Rough figures, taken from calculations and perturbed at random

- diamond-cubic Ge, (Bi_Ge–P_Ge) defect complex: approximate HSE06 binding energy (positive if they attract) (Bi_Ge(+1) + P_Ge(+1) → Bi_Ge–P_Ge(+2)) 0.01 eV
- monoclinic HfO2, (S_O–H_i) defect complex: approximate HSE06 (remark: a level of S_O–H_i may be missing) binding energy (positive if they attract) (S_O(+2) + H_i(+1) → S_O–H_i(+3)) -0.72 eV